Machine-learning estimates, not calculations

Formula; Space group; System; Theory; Result
zincite (ZnO); -; fluorine-copper pair (F_O–Cu_i); ML-estimated HSE06; binding energy (positive if they attract) (between neutral defects) -0.36 eV
bixbyite In2O3; Ia-3, no. 206; aluminum-copper pair (Al_In–Cu_In); surrogate HSE06; binding energy (positive if they attract) (Al_In(0) + Cu_In(-2) → Al_In–Cu_In(-2)) -0.01 eV